Properties predicted by machine learning for known or invented materials (not calculations).

ML-HSE06 hybrid DFT run on Eu2Sn2O7 pyrochlore finished: net spin moment = 1.104 Bohr magnetons per atom